Machine-learning estimates, not calculations

Task: estimate the ML-r²SCAN+rVV10 result for Ni3Sn4(001) (C2/m)/CsHgF3(100) (Pm-3m) (remark: this method failed a lab check: work of separation).
Answer: work of separation 1.68 J/m²

Q: What does ML-r²SCAN+rVV10 give for copper diselenide (010) (Pnnm)/tungsten diphosphide (021) (Cmc2_1)?
A: The work of separation is 0.53 J/m².